ML estimates (not simulated directly).

crystal, symmetry, method, ΘD [K]
AlAu₄Zr, I422, ML-r2SCAN, 221
La2MgTiGaCo2, C2, ML-r2SCAN, 253
Mn₄P₄Ta₅, I4/m, ML-r2SCAN, 444
Cu₂S₃TaY₆, C2/m, ML-r2SCAN, 322
CoGeNdTi, F4̄3m, ML-r2SCAN, 328
Ag₂₁Au₁₅Ba₃Ga₂Zn₃, Cmcm, ML-r2SCAN, 182
Hf₁₃Mo₃N₁₆, R3m, ML-r2SCAN, 518
Fe₂PdPr₂, Immm, ML-r2SCAN, 192
Mg₁₅Si₂SrZn, Amm2, ML-r2SCAN, 384
Al₅Pt₄Sb₅, I4̄, ML-r2SCAN, 296
MgZr2Au, P4mm, ML-r2SCAN, 284
AsLa₂Ni₃, R3̄m, ML-r2SCAN, 230
Al₆MoPuTi₂, Cmmm, ML-r2SCAN, 445
La3Sc3Ga2, Cmcm, ML-r2SCAN, 227
CuHg3Te4, P-3m1, ML-r2SCAN+rVV10, 127
Au₆GaSb, P4/mmm, ML-r2SCAN, 118
B₂Ni₅P, P3m1, ML-r2SCAN, 495
Al₂AsSe, P4/mmm, ML-r2SCAN, 421
B₄CoTi, Pbam, ML-r2SCAN, 982
CrPd6Cu, Cmmm, ML-r2SCAN, 310
AlAsCdTe, R3m, ML-r2SCAN+rVV10, 238
AlDy₄Hg, F4̄3m, ML-r2SCAN, 203
Bi₂FeHf, P4/mmm, ML-r2SCAN, 166
Sr4Zr2Cu, R-3m, ML-r2SCAN, 175
ErGe2Zn3, P6/mmm, ML-r2SCAN, 270
LaMg3Ga, I4mm, ML-r2SCAN, 313
Cu₂SbSn₃, P6/mmm, ML-r2SCAN, 194
HfAgCo4, P4/mmm, ML-r2SCAN, 340
NaO₆Sr₂, P4₂/mnm, ML-r2SCAN, 352
KYbAs2O7, P21/c, ML-r2SCAN, 314
In₂Mg₅Ti, Pmm2, ML-r2SCAN, 313
RhSn₂, I4/mcm, ML-r2SCAN, 295